Surrogate-model predictions

ML-r2SCAN+rVV10 gives tetragonal Sn(100)/tetragonal CdZnTe2(100) [zincblende (110)] (remark: this method failed a lab check: work of separation) an ideal work of separation of 0.5 J/m².

ML-r2SCAN+rVV10 predicts that rhombohedral SmSI(0001)/cubic K2Se(111) has an ideal work of separation of 0.2 J/m².

ML-r2SCAN+rVV10 predicts that Fd-3m Ge(111) on I4122 CdAs2(100) has an ideal work of separation of 1.1 J/m².

ML-r2SCAN+rVV10 predicts that hexagonal Ti(10-10)/tetragonal BaHBr(001) (remark: this method failed a lab check: work of separation) has an ideal work of separation of 0.9 J/m².

ML-r2SCAN+rVV10 predicts that cubic Fe3Al(100)/cubic InP(110) (remark: this method failed a lab check: work of separation) has an ideal work of separation of 2.5 J/m².

ML-r2SCAN+rVV10 predicts that orthorhombic Fe3C(010)/orthorhombic PtSi(101) has an ideal work of separation of 4 J/m².

ML-r2SCAN+rVV10 predicts that tetragonal TiAl(101)/orthorhombic Ag5SbS4(110) (remark: this method failed a lab check: work of separation) has an ideal work of separation of 2.4 J/m².

ML-r2SCAN+rVV10 gives orthorhombic AgCd2GaS4(100)/cubic BAs(100) an ideal work of separation of 1.2 J/m².

ML-r2SCAN+rVV10 gives P63/mmc Mg(10-10) on Fm-3m HfN(100) an ideal work of separation of 1.5 J/m².

ML-r2SCAN+rVV10 predicts that cubic PbSe(110)/tetragonal PbF4(001) has an ideal work of separation of 1.1 J/m².

ML-r2SCAN+rVV10 predicts that Pnma PtGe(101) on Pnma Sb2S3(101) (remark: this method failed a lab check: work of separation) has an ideal work of separation of 1 J/m².

ML-r2SCAN+rVV10 predicts that tetragonal TaP(101)/cubic Rh(111) has an ideal work of separation of 4.7 J/m².

ML-r2SCAN+rVV10 gives orthorhombic Pd3B(001)/cubic Pr2O3(110) (remark: this method failed a lab check: work of separation) an ideal work of separation of 1.6 J/m².

ML-r2SCAN+rVV10 predicts that orthorhombic Ir2Si(100)/tetragonal HfO2(100) (remark: this method failed a lab check: work of separation) has an ideal work of separation of 2 J/m².

ML-r2SCAN+rVV10 gives orthorhombic Ni2Si(100)/orthorhombic Fe3Al2Si4(001) an ideal work of separation of 4.3 J/m².

ML-r2SCAN+rVV10 gives orthorhombic BaSiO3(001)/orthorhombic Al4CO4(010) an ideal work of separation of 1 J/m².

ML-r2SCAN+rVV10 predicts that cubic LuPd(110)/cubic NiAl(110) has an ideal work of separation of 2.9 J/m².

ML-r2SCAN+rVV10 gives orthorhombic BaZnOS(011)/orthorhombic Bi2O2S(021) an ideal work of separation of 1.1 J/m².

ML-r2SCAN+rVV10 predicts that tetragonal Y2Ge2O7(001)/tetragonal HfGeO4(001) has an ideal work of separation of 1.3 J/m².

ML-r2SCAN+rVV10 predicts that monoclinic Cu6Sn5(001)/orthorhombic La3TaO7(001) (remark: this method failed a lab check: work of separation) has an ideal work of separation of 1.2 J/m².

ML-r2SCAN+rVV10 gives Pm-3m ThRh3(100) on R-3m KDyS2(0001) (remark: this method failed a lab check: work of separation) an ideal work of separation of 0.4 J/m².

ML-r2SCAN+rVV10 predicts that orthorhombic BaSiO3(001)/tetragonal Cs2HgO2(001) has an ideal work of separation of 0.5 J/m².

ML-r2SCAN+rVV10 predicts that cubic Cu(111)/rhombohedral Sb(01-15) has an ideal work of separation of 1.5 J/m².

ML-r2SCAN+rVV10 predicts that cubic Co2MnAl(100)/tetragonal Ba3In2O6(001) (remark: this method failed a lab check: work of separation) has an ideal work of separation of 1.7 J/m².